The following values are all machine-learning estimates of the named functional's results, rather than calculations or measurements. Some random noise has been added.

The short answer is that the surrogate r²SCAN segregation energy (best interface site versus semiconductor bulk, negative values favour pile-up) for interstitial niobium where AgZn (relaxed from COD 9008800) meets Si (111) (remark: an idealized interface) is -1.9 eV.
The surrogate r²SCAN number for the best-site segregation energy (interface minus semiconductor interior) of an interface between PtSn₂ and Si (001) containing the Sc_i defect (remark: an idealized interface) is -2.5 eV.
Method: surrogate r²SCAN; property: bulk-to-interface segregation energy; structure: a single phosphorus atom replacing Si at the interface that Si₃Ge (001) forms with Al₂O₃ (remark: an idealized interface; a learned potential made the glass); value: -1.11 eV.
Property: segregation energy (dopant energy at the best interface site minus that inside the semiconductor); system: an interface between Hf₂La₂O₇ and Si (001) containing the arsenic-on-Si substitution (remark: an idealized interface; a learned potential made the glass); surrogate r²SCAN value: -0.2 eV.
We report the surrogate r²SCAN interfacial dopant segregation energy for the V₅Si₃/Ge (001) heterointerface hosting an extra cobalt atom between lattice sites (remark: an idealized interface) as about -2.6 eV.
Result for one zirconium atom in an interstitial position in the interfacial region of Ca (fcc)/Si (111) (remark: an idealized interface), surrogate r²SCAN level, interfacial segregation energy: about -0.7 eV.
Method: surrogate r²SCAN; property: segregation energy (minimum dopant energy over interface sites minus its energy within the semiconductor); structure: beryllium at a site normally held by Ge at the boundary between Ge (110) and a film of Hf (remark: an idealized interface); value: about -1.0 eV.
The value we adopt for the surrogate r²SCAN segregation energy per atom (most stable interface position minus a position inside the semiconductor) of the tellurium-on-Si substitution at the plane of contact between ScRu and Si (111) (remark: an idealized interface) is about -1.2 eV.
Entry for a single iron interstitial sitting between the Pt₂Ge film and the Si (111) surface (remark: an idealized interface): surrogate r²SCAN dopant segregation energy (positive if the dopant prefers the semiconductor interior to every interface site) = about -1.45 eV.
We consider carbon on the Si sublattice at the interface of Lu on SiGe (001) (remark: an idealized interface), for which the surrogate r²SCAN segregation energy (best interface site versus semiconductor bulk, negative values favour pile-up) is -1.4 eV.
Checked the surrogate r²SCAN segregation energy for antimony occupying one Si site at the buried interface of Hf₅Ge₃-covered SiGe (001) (remark: an idealized interface) and got -0.92 eV.
The surrogate r²SCAN result for the interface segregation energy (lowest-energy interface site minus semiconductor bulk site) of the Pb (fcc)/Ge (001) heterointerface hosting an interstitial chromium atom (remark: an idealized interface) is about -1.58 eV.
For a system consisting of tellurium on a host lattice site placed at the PdSn₃-on-Si (001) interface (remark: an idealized interface), the surrogate r²SCAN best-site segregation energy is -2.2 eV.
Checked the surrogate r²SCAN dopant segregation energy (positive if the dopant prefers the semiconductor interior to every interface site) for the Mo₃Ge/Si (110) heterointerface hosting antimony substituting for Si (remark: an idealized interface) and got -1.17 eV.
In this work, the bulk-to-interface transfer energy (dopant energy at the best interface site minus that in the semiconductor) for a single arsenic atom replacing Si at an interface site in the ZrMo₂/Si (110) stack (remark: an idealized interface) at the surrogate r²SCAN level is -0.9 eV.
The interfacial segregation energy that surrogate r²SCAN assigns to an interface between NbAu₂ and Si (111) containing substitutional indium (remark: an idealized interface) is -1.60 eV.
Entry for a substitutional magnesium atom placed at the HfO₂-on-Si₃Ge (001) interface (remark: an idealized interface; a learned potential made the glass): surrogate r²SCAN best-site segregation energy (interface minus semiconductor interior) = -1.5 eV.
With the surrogate r²SCAN functional, the interface segregation energy (referenced to the dopant inside the semiconductor, negative if the best interface site attracts it) for aluminum on the Ge sublattice at the junction of Sc₅Si₃ and Ge (001) (remark: an idealized interface) works out to -0.6 eV.
